Machine-learning estimates, not calculations

cubic Si(100) on a tetragonal ZnGeAs2(100) substrate was studied in estimated r2SCAN+rVV10, where its ideal work of separation (W_sep) equals 1.65 J m⁻².
Within estimated r2SCAN+rVV10, hexagonal NbN(10-11) on a tetragonal CsN3(110) substrate (remark: this method failed a lab check: work of separation) is found to have an ideal work of separation (W_sep) of 0.86 J m⁻².
cubic RhSi(100) on a cubic TiN(100) substrate was studied in estimated r2SCAN+rVV10, where its ideal work of separation (W_sep) equals 1.75 J m⁻².
Pm-3m LaPb3(110) on P63/mmc Co(10-10) was studied in estimated r2SCAN+rVV10, where its ideal work of separation (W_sep) equals 2.35 J m⁻².
cubic SrTl(110) on a fluorite CaF2(110) substrate was studied in estimated r2SCAN+rVV10 (remark: this method failed a lab check: work of separation), where its ideal work of separation (W_sep) equals 1.23 J m⁻².
1T-PtTe2(0001) on an orthorhombic PdGe(011) substrate was studied in estimated r2SCAN+rVV10, where its ideal work of separation (W_sep) equals 0.87 J m⁻².
hexagonal Nb3Se4(10-10) on a tetragonal MoSi2(001) substrate was studied in estimated r2SCAN+rVV10, where its ideal work of separation (W_sep) equals 1.9 J m⁻².
Within estimated r2SCAN+rVV10, cubic YN(100) on an antiperovskite Sr3BiN(100) substrate is found to have an ideal work of separation (W_sep) of 0.7 J m⁻².
Within estimated r2SCAN+rVV10, tetragonal YSi2(001) on a hexagonal Dy(10-10) substrate is found to have an ideal work of separation (W_sep) of 2.78 J m⁻².
Within estimated r2SCAN+rVV10, tetragonal MnGa(001) on a tetragonal W2B(001) substrate is found to have an ideal work of separation (W_sep) of 5.37 J m⁻².
Within estimated r2SCAN+rVV10, I41/amd WB(001) on P42/mnm RuIn3(001) (remark: this method failed a lab check: work of separation) is found to have an ideal work of separation (W_sep) of 2.12 J m⁻².
fluorite-type PtIn2(111) on a CsCl-type NdHg(110) substrate was studied in estimated r2SCAN+rVV10, where its ideal work of separation (W_sep) equals 1.74 J m⁻².
Fm-3m Co2MnAl(110) on F-43m LiZnN(110) was studied in estimated r2SCAN+rVV10 (remark: this method failed a lab check: work of separation), where its ideal work of separation (W_sep) equals 2.55 J m⁻².
body-centered tetragonal In(101) on a hexagonal Be(0001) substrate was studied in estimated r2SCAN+rVV10, where its ideal work of separation (W_sep) equals 1.37 J m⁻².
a film of Sn(100) on Sr-ended SrHfO3(010) was studied in estimated r2SCAN+rVV10 (remark: this method failed a lab check: a work of adhesion's change between two substrates), where its separation work equals 0.71 J m⁻².
bcc Mo(100) on a zinc-blende BeTe(110) substrate was studied in estimated r2SCAN+rVV10 (remark: this method failed a lab check: work of separation), where its ideal work of separation (W_sep) equals 2.28 J m⁻².
cubic Co2MnSi(110) on a hexagonal MnSb(10-10) substrate was studied in estimated r2SCAN+rVV10, where its ideal work of separation (W_sep) equals 2.78 J m⁻².
Within estimated r2SCAN+rVV10, hexagonal Sc5Ge3(10-10) on an orthorhombic ZrGe2(010) substrate is found to have an ideal work of separation (W_sep) of 3.15 J m⁻².
Within estimated r2SCAN+rVV10, tetragonal Sn(110) on an orthorhombic V3B4(112) substrate is found to have an ideal work of separation (W_sep) of 2.07 J m⁻².
P63/mmc Hf3Al3C5(0001) on P42/mnm MgH2(110) was studied in estimated r2SCAN+rVV10 (remark: this method failed a lab check: work of separation), where its ideal work of separation (W_sep) equals 1.59 J m⁻².
Within estimated r2SCAN+rVV10, a film of CuZn(110) on B-ended NbB2(0001) (remark: this method has passed no lab check, and failed one on pairs that react) is found to have a separation work of 2.8 J m⁻².
cubic Yb(100) on a cubic Co2MnGa(100) substrate was studied in estimated r2SCAN+rVV10, where its ideal work of separation (W_sep) equals 2.93 J m⁻².
cubic Fe(110) on a tetragonal AgGaS2(101) substrate was studied in estimated r2SCAN+rVV10 (remark: this method failed a lab check: work of separation), where its ideal work of separation (W_sep) equals 2.21 J m⁻².
cubic CoSi2(111) on a monoclinic Co2Al9(101) substrate was studied in estimated r2SCAN+rVV10, where its ideal work of separation (W_sep) equals 3.3 J m⁻².
orthorhombic Nb2C(011) on a hexagonal Mg(10-11) substrate was studied in estimated r2SCAN+rVV10, where its ideal work of separation (W_sep) equals 2.4 J m⁻².
Within estimated r2SCAN+rVV10, Fm-3m Ag(111) on P42/mnm Ti2N(110) is found to have an ideal work of separation (W_sep) of 2.77 J m⁻².
Within estimated r2SCAN+rVV10, hexagonal MoC(11-20) on an orthorhombic Ir2Si(010) substrate is found to have an ideal work of separation (W_sep) of 4.21 J m⁻².
Within estimated r2SCAN+rVV10, P6/mmm YB2(11-20) on C2/m Al2O3(100) (remark: this method failed a lab check: work of separation) is found to have an ideal work of separation (W_sep) of 1.12 J m⁻².
cubic ScAl3(110) on a hexagonal Be(0001) substrate was studied in estimated r2SCAN+rVV10, where its ideal work of separation (W_sep) equals 2.41 J m⁻².
P42/nmc HfO2(001) on Fm-3m KF(100) was studied in estimated r2SCAN+rVV10, where its ideal work of separation (W_sep) equals 0.84 J m⁻².
orthorhombic CaNb2O4(010) on a tetragonal CuAlS2(101) substrate was studied in estimated r2SCAN+rVV10, where its ideal work of separation (W_sep) equals 0.95 J m⁻².
Within estimated r2SCAN+rVV10, Rh(001) on PtSi(011) (MnP structure) (remark: this method has passed no lab check, and failed one on pairs that react) is found to have a separation work of 4.25 J m⁻².